In place of calculations or measurements, all entries below give a machine-learned model's estimate of what the named method would yield. Some random noise has been added.

For the arsenic-copper pair (As_Si–Cu_i) in zinc-blende SiGe (ordered mixed crystal), ML-estimated hybrid DFT (HSE06) gives the binding energy (positive if they attract) (between neutral defects) as 0.4 eV.
As for a substitutional B atom next to Ru at an interstitial site in Ge, the association energy (neutral pair from neutral constituents, positive if bound) with ML-estimated hybrid DFT (HSE06) comes out at about 1.11 eV.
Question: For one iron atom in an interstitial position trapped by the vacancy-centred Si4V cluster in germanium (remark: all defects neutral), what is the binding energy of the added interstitial in ML-estimated hybrid DFT (HSE06)? Answer: about 4.25 eV.
The binding energy of the complex for neutral defects (energy cost of separating the pair) for Mg on Ge's site next to interstitial C in diamond-cubic Ge (Fd-3m), according to ML-estimated hybrid DFT (HSE06), is 2.0 eV.
In ML-estimated hybrid DFT (HSE06), the binding energy E_b for neutral defects (positive means attraction) associated with a nearest-neighbor Al_i–B_Si pair in zinc-blende Si0.5Ge0.5 (#216, ordered alloy phase) is 1.32 eV.
The predicted binding energy of the added interstitial for one chlorine atom in an interstitial position added to a vacant site bordered by one P in substitutional positions in Ge (remark: all defects neutral), using ML-estimated hybrid DFT (HSE06), is 3.0 eV.
Checked the ML-estimated hybrid DFT (HSE06) binding energy (neutral pair from neutral constituents, positive if bound) for the magnesium-tantalum pair (Mg_Ge–Ta_Si) in zincblende Si₀.₅Ge₀.₅ (an ordered alloy) and got 2.7 eV.
Q: What is the ML-estimated hybrid DFT (HSE06) association energy (energy cost of separating the pair) for neutral defects for the complex formed by Si-site Fe and an interstitial vanadium atom in zinc-blende GeSi (chemically ordered alloy)? A: 2.43 eV.
